According to ML-HSE06, RaZn<sub>2</sub>O<sub>3</sub> (P-3m1) has a high-frequency relative permittivity of 3.94.
According to ML-r²SCAN, Ca<sub>3</sub>GeSb<sub>4</sub>B<sub>4</sub>F<sub>34</sub> (P1) has a high-frequency dielectric constant ε<sub>∞</sub> (r2SCAN) of 2.18.
According to ML-HSE06, on the structure from r²SCAN+rVV10, C12H15NOS (P-1) has an ε<sub>∞</sub> (HSE06) of 2.88.
According to ML-r²SCAN, Re<sub>2</sub>PS<sub>4</sub>I<sub>2</sub> (P-1) has a high-frequency relative permittivity of 6.32.
At the ML-HSE06 level, PdRe2O8 (C2) shows a high-frequency relative permittivity of 3.46.
At the ML-HSE06 level, Th<sub>2</sub>CeBa<sub>3</sub>N<sub>6</sub> (C2/m) shows a high-frequency relative permittivity of 7.51.
At the ML-r²SCAN level, Rb2Sc(HPO3)2F (P-3m1) shows a high-frequency relative permittivity of 2.50.
According to ML-HSE06, Ni<sub>3</sub>CaK<sub>4</sub>F<sub>12</sub> (R-3m) has a high-frequency relative permittivity of 2.15.
At the ML-HSE06+D3 level, Al<sub>2</sub>SiSe (I-42d) shows a high-frequency relative permittivity of 8.6.
At the ML-r²SCAN level, Ba<sub>2</sub>PBr (R-3m) shows a high-frequency dielectric constant ε<sub>∞</sub> (r2SCAN) of 5.08.
At the ML-r²SCAN level, Cd<sub>3</sub>MgS<sub>4</sub> (P-43m) shows a high-frequency dielectric constant ε<sub>∞</sub> (r2SCAN) of 4.95.
At the ML-r²SCANh level, CaCd2S3 (Cmc21) shows a high-frequency relative permittivity of 4.40.
According to ML-r²SCANh, Ta<sub>3</sub>CsO<sub>6</sub> (P2<sub>1</sub>/c) has a high-frequency relative permittivity of 5.47.
According to ML-r²SCAN, Pr2O2Te (P-3m1) has a high-frequency relative permittivity of 6.00.
At the ML-HSE06 level, Au<sub>2</sub>CdF<sub>8</sub> (P4/mcc) shows a high-frequency relative permittivity of 2.62.
According to ML-HSE06, Ag<sub>2</sub>B<sub>2</sub>TeS<sub>3</sub> (C2/m) has a high-frequency relative permittivity of 7.02.
According to ML-r²SCAN, YICl<sub>2</sub> (C2/m) has a high-frequency dielectric constant ε<sub>∞</sub> (r2SCAN) of 3.15.
At the ML-r²SCAN level, Y<sub>3</sub>CaRbF<sub>12</sub> (P2<sub>1</sub>) shows a high-frequency relative permittivity of 2.21.
According to ML-HSE06, CdZn<sub>2</sub>MnCa<sub>2</sub>O<sub>8</sub> (P-1) has a high-frequency relative permittivity of 5.04.
According to ML-r²SCAN, Pd<sub>2</sub>Al<sub>2</sub>O<sub>7</sub> (Fd-3m) has a high-frequency dielectric constant ε<sub>∞</sub> (r2SCAN) of 7.53.
According to ML-HSE06, RuSbO3N (Pca21) has a high-frequency relative permittivity of 8.6.
At the ML-r²SCANh level, DyCuW2O8 (P2/c) shows a high-frequency relative permittivity of 5.16.
At the ML-r²SCAN level, CsAsS3 (P21) shows a high-frequency dielectric constant ε<sub>∞</sub> (r2SCAN) of 4.41.
According to ML-r²SCAN and HSE06, BaLa2ZnO5 (Pnma) has a high-frequency relative permittivity of 4.15.
At the ML-r²SCAN level, Ca16GdMo3I20 (R-3c) shows a high-frequency dielectric constant ε<sub>∞</sub> (r2SCAN) of 5.47.
At the ML-HSE06 level, TaGdLa<sub>2</sub>O<sub>7</sub> (Imma) shows a high-frequency relative permittivity of 4.15.
According to ML-r²SCAN, AlTaO<sub>4</sub> (aluminum orthotantalate) (P2/c) has a high-frequency relative permittivity of 4.29.
At the ML-r²SCAN level, K8CsAg7Bi8Cl40 (C2) shows a high-frequency dielectric constant ε<sub>∞</sub> (r2SCAN) of 3.50.
According to ML-r²SCAN, C<sub>3</sub>H<sub>10</sub>ClNO<sub>3</sub> (P2<sub>1</sub>2<sub>1</sub>2<sub>1</sub>) has a high-frequency relative permittivity of 2.37.
At the ML-HSE06 level, Co<sub>2</sub>BaGeO<sub>6</sub> (P-1) shows a high-frequency relative permittivity of 4.01.
According to ML-r²SCAN, Li3Sr2TaN4 (Pnnm) has a high-frequency dielectric constant ε<sub>∞</sub> (r2SCAN) of 5.00.
According to ML-r²SCAN, ScAuCl<sub>3</sub> (P2/m) has a high-frequency dielectric constant ε<sub>∞</sub> (r2SCAN) of 4.41.